Surrogate-model predictions

With surrogate HSE06, we obtain for Be substituting for Al paired with a vacancy on the Al sublattice in alpha-alumina (space group R-3c, no. 167) an E_b for (Be_Al-V_Al)^3+ from Be_Al^+ + V_Al^2+ (energy cost of separating the pair) of 0.23 eV.

Calculations on a substitutional As atom paired with interstitial Na in diamond (carbon) with surrogate HSE06 yield an E_b for (As_C-Na_i)^+ from As_C^0 + Na_i^+ (energy cost of separating the pair) of 0.37 eV.

Calculations on Y on Ga's site next to interstitial Li in wurtzite GaN (space group P63mc) with estimated HSE06 yield an E_b for Fermi level at the conduction band minimum (energy cost of separating the pair) of 0.11 eV.

With estimated HSE06, we obtain for B substituting for Hf paired with B substituting for Hf in m-hafnium oxide an E_b for (B_Hf-B_Hf)^2- from B_Hf^- + B_Hf^- (energy cost of separating the pair) of 0.46 eV.

With ML-HSE06, we obtain for Mg on Al's site next to Re on Al's site in wurtzite AlN (space group P63mc) (remark: shallow levels aren't counted) a (2+/+) thermodynamic transition level above the valence band edge of 0.75 eV.

With ML-r2SCAN, we obtain for interstitial Cl diffusion in magnesium oxide (q = +3) a migration barrier of 1.55 eV.

With ML-HSE06, we obtain for S on C's site next to interstitial vanadium (V, which isn't a vacancy) in 4H-SiC (space group P63mc) (remark: shallow levels aren't counted) a (2+/+) thermodynamic transition level above the valence band edge of 1.57 eV.

With estimated HSE06, we obtain for S substituting for Te paired with interstitial Cl in cadmium telluride an E_b for Fermi level in the middle of the gap (energy cost of separating the pair) of 0.25 eV.

Calculations on In substituting for Zr paired with Na substituting for Hf in HZO (space group Pc, no. 7) (ordered alloy phase) with surrogate HSE06 yield an E_b for Fermi level at the conduction band minimum (energy cost of separating the pair) of -0.36 eV.

With ML-HSE06, we obtain for interstitial Cu next to interstitial O in hexagonal La2O3 (space group P-3m1) an E_b for (Cu_i-O_i)^0 from Cu_i^2+ + O_i^2- (energy cost of separating the pair) of 1 eV.

With ML-predicted HSE06, we obtain for migration of the Zr_B–V_B pair in zincblende boron arsenide (space group F-43m, no. 216) (q = +2) a migration barrier of 3.82 eV.

With ML-estimated HSE06, we obtain for interstitial H next to interstitial Na in zinc-blende SiGe (space group F-43m) (an ordered alloy) an E_b for (H_i-Na_i)^2+ from H_i^+ + Na_i^+ (energy cost of separating the pair) of -0.2 eV.